README: all listed values are machine-learned estimates of what the stated method would give and should not be cited as calculations or measurements. Some random noise has been added.

The trapping energy (energy released when the neutral cluster binds one more neutral interstitial) that surrogate HSE06 assigns to an interstitial Li atom added to a vacancy whose nearest neighbours include four Zn in Si is 1.3 eV.
The interstitial detachment energy (cost of moving the added interstitial far from the cluster, all species neutral) for one B atom in an interstitial position added to a single AlV defect in Ge, according to surrogate HSE06, is 5.28 eV.
The surrogate HSE06 functional places the interstitial trapping energy (energy before capture minus energy after, neutral charge states throughout) for interstitial S added to a dopant-vacancy complex of composition Te2V in germanium at 2.46 eV.
Note that the surrogate HSE06 binding energy (drop in energy from two distant neutral defects to one neutral pair) for interstitial Cu and Sr at a site normally held by Si in adjacent positions in the Si (Fd-3m) lattice is about 2.49 eV.
The surrogate HSE06 result for the total binding energy of a dopant-vacancy complex of composition C2S2V in germanium (remark: all defects neutral) is about 5.14 eV.
If surrogate HSE06 is used for a vacant site bordered by two N and two Ga in substitutional positions in Si (Fd-3m), the resulting total neutral-cluster binding energy is 7.3 eV.
The surrogate HSE06 data give the overall cluster binding energy (all species neutral, positive when more stable than the fully separated parts) for a vacancy decorated with one Se and three N on adjacent substitutional sites in Si (Fd-3m) as 10.6 eV.
The interstitial detachment energy (cost of moving the added interstitial far from the cluster, all species neutral) obtained with surrogate HSE06 for the Cl interstitial added to a vacancy with four Bi on neighbouring lattice sites in silicon is 0.63 eV.
The surrogate HSE06 result for the binding energy of the Cu_Ge substitutional defect and the Ru_Si substitutional defect in adjacent positions in the SiGe (F-43m) lattice (remark: all defects neutral) is 0.6 eV.
The surrogate HSE06 number for the neutral-interstitial binding energy of a single Ti interstitial trapped by a single N4V defect in germanium is 2.62 eV.
Surrogate HSE06 binding energy for an extra Cl atom between lattice sites immediately neighbouring substitutional B on the Ge site in germanium (remark: all defects neutral): 1.10 eV.
For W at a site normally held by Ge adjacent to the W_i defect in SiGe, ordered as zinc blende (the real alloy is random), the defect-pair binding energy (all species neutral, positive for attraction) at the surrogate HSE06 level of theory is 1.89 eV.
